- ordered CdSe$_{0.5}$Te$_{0.5}$ (P3m1), nitrogen substitutional on tellurium (NTe), optimal growth conditions for forming the defect: ML-r²SCAN+rVV10 with HSE06 band edges (remark: further charges may be stable) E$_{form}$ (E$_F$ at midgap) 2.8 eV
- BaMg$_3$(CO$_3$)$_4$ (R32), lithium substitutional on magnesium (LiMg), optimal growth conditions for forming the defect: ML-r²SCAN with HSE06 band edges (remark: further charges may be stable) E$_{form}$ (E$_F$ at midgap) -0.8 eV
- CdAlSbTe (R3m), Li on Cd's site, in the growth that favours it most: ML-r²SCAN+rVV10 with HSE06 band edges (remark: further charges may be stable) E$_{form}$ (E$_F$ at midgap) 0.3 eV
- Cu$_5$InSi$_2$Se$_8$ (P1), indium-on-silicon antisite defect (InSi), optimal growth conditions for forming the defect: ML-r²SCAN with HSE06 band edges (remark: further charges may be stable) E$_{form}$ (E$_F$ at midgap) 0.3 eV
- Ge2SeS (Pmc21), Cl on Se's site, in the growth that favours it most: ML-r²SCAN+rVV10 with HSE06 band edges (remark: further charges may be stable) E$_{form}$ (E$_F$ at midgap) 0.7 eV
- ZnSe (F$\bar{4}$3m), aluminum substitutional on zinc (AlZn), optimal growth conditions for forming the defect: ML-r²SCAN with HSE06 band edges (remark: further charges may be stable) E$_{form}$ (E$_F$ at midgap) -0.3 eV
- Ca$_2$Hf$_7$O$_{16}$ (R$\bar{3}$), samarium substitutional on calcium (SmCa), optimal growth conditions for forming the defect: ML-r²SCAN with HSE06 band edges (remark: further charges may be stable) E$_{form}$ (E$_F$ at midgap) -1.4 eV
- GeO2 (P3121), H on O's site, in the growth that favours it most: ML-r²SCAN with HSE06 band edges (remark: further charges may be stable) E$_{form}$ (E$_F$ at midgap) 0.5 eV
- AgSbS$_3$ (R$\bar{3}$), native silver interstitial (Ag$_\text{i}$), optimal growth conditions for forming the defect: ML-r²SCAN+rVV10 with HSE06 band edges (remark: further charges may be stable) E$_{form}$ (E$_F$ at midgap) 0.1 eV
- Ba$_3$Te$_2$O$_9$ (P6$_3$/mmc), chlorine substitutional on tellurium (ClTe): an ML model of the study of a defect (r²SCAN, against HSE06's band edges, with one trapped carrier's self-interaction removed) (remark: further charges may be stable) defect formation energy (DFE) with E$_F$ at the center of the band gap, under defect-favoring growth conditions 4.1 eV
- YAcGaN$_3$ (P$\bar{1}$), silicon substitutional on gallium (SiGa): an ML model of the study of a defect (r²SCAN, against HSE06's band edges) (remark: further charges may be stable) defect formation energy (DFE) with E$_F$ at the center of the band gap, under defect-favoring growth conditions -0.1 eV
- CuHfO3 (R-3), Mn on Cu's site, in the growth that favours it most: ML-r²SCAN with HSE06 band edges (remark: further charges may be stable) E$_{form}$ (E$_F$ at midgap) 0.4 eV
- Mg$_9$Hg$_3$Se$_4$S$_8$ (P4/mbm), vacancy on the sulfur sublattice (VS), optimal growth conditions for forming the defect: ML-r²SCAN with HSE06 band edges (remark: further charges may be stable) E$_{form}$ (E$_F$ at midgap) 1.5 eV
- Ca$_2$Mg$_2$SiGe (I4$_1$/a), sodium substitutional on calcium (NaCa), optimal growth conditions for forming the defect: ML-r²SCAN with HSE06 band edges (remark: further charges may be stable) E$_{form}$ (E$_F$ at midgap) 0.2 eV
- Rb$_4$HfMo$_4$O$_{16}$ (C2/c), native oxygen interstitial (O$_\text{i}$), optimal growth conditions for forming the defect: ML-r²SCAN with HSE06 band edges (remark: further charges may be stable) E$_{form}$ (E$_F$ at midgap) 2.0 eV
- Bi$_2$Ge$_2$Te$_2$Se$_3$ (P$\bar{3}$m1), selenium-on-germanium antisite defect (SeGe), optimal growth conditions for forming the defect: ML-r²SCAN with HSE06 band edges (remark: further charges may be stable) E$_{form}$ (E$_F$ at midgap) 1.1 eV
- Tl$_3$VO$_3$S (P2$_1$/m), native sulfur interstitial (S$_\text{i}$), optimal growth conditions for forming the defect: ML-r²SCAN with HSE06 band edges (remark: further charges may be stable) E$_{form}$ (E$_F$ at midgap) 1.0 eV
- AgYS$_2$ (R$\bar{3}$m), sulfur-on-yttrium antisite defect (SY), optimal growth conditions for forming the defect: ML-r²SCAN with HSE06 band edges (remark: further charges may be stable) E$_{form}$ (E$_F$ at midgap) 1.8 eV
- ordered Mg$_{0.75}$Zn$_{0.25}$O (P$\bar{4}$3m), magnesium-on-zinc antisite defect (MgZn), optimal growth conditions for forming the defect: ML-r²SCAN with HSE06 band edges (remark: further charges may be stable) E$_{form}$ (E$_F$ at midgap) 0.2 eV
- AgMg$_2$InTe$_4$ (I$\bar{4}$2m), vacancy on the indium sublattice (VIn), optimal growth conditions for forming the defect: ML-r²SCAN+rVV10 with HSE06 band edges (remark: further charges may be stable) E$_{form}$ (E$_F$ at midgap) 2.3 eV
- Sr$_2$Hf$_3$S$_8$ (C2/m), interstitial hydrogen atom (H$_\text{i}$): an ML model of the study of a defect (r²SCAN, against HSE06's band edges) (remark: further charges may be stable) defect formation energy (DFE) with E$_F$ at the center of the band gap, under defect-favoring growth conditions 0.8 eV
- TlIn2GaTe4 (I222), interstitial H, in the growth that favours it most: ML-r²SCAN with HSE06 band edges (remark: further charges may be stable) E$_{form}$ (E$_F$ at midgap) 1.4 eV
- ordered MgBr$_{0.5}$Cl$_{1.5}$ (R$\bar{3}$m), chromium substitutional on magnesium (CrMg), optimal growth conditions for forming the defect: ML-r²SCAN+rVV10 with HSE06 band edges (remark: further charges may be stable) E$_{form}$ (E$_F$ at midgap) 0.6 eV
- BaBi$_2$B$_4$O$_{10}$ (P2$_1$/c), native oxygen interstitial (O$_\text{i}$), optimal growth conditions for forming the defect: ML-r²SCAN with HSE06 band edges (remark: further charges may be stable) E$_{form}$ (E$_F$ at midgap) 2.0 eV